Estimated by a model fitted to DFT

{"formula": "YSi2 (11-20) [P6/mmm]/SiO2 (001) [I-42d]", "xc": "ML-estimated r2SCAN+rVV10", "remark": "this method failed a lab check: work of separation", "work of separation [J/m²]": 1.59}
{"formula": "TbZn (111) [Pm-3m]/HoTe (100) [Fm-3m]", "xc": "ML-estimated r2SCAN+rVV10", "work of separation [J/m²]": 1.62}
{"formula": "LaAsTe (001) [Pnma]/ZnS (10-10) [P63mc]", "xc": "ML-estimated r2SCAN+rVV10", "work of separation [J/m²]": 0.73}
{"formula": "Pnnm PtGe2(110) on Pnma CaSnO3(010)", "xc": "ML-estimated r2SCAN+rVV10", "remark": "this method failed a lab check: work of separation", "work of separation [J/m²]": 1.18}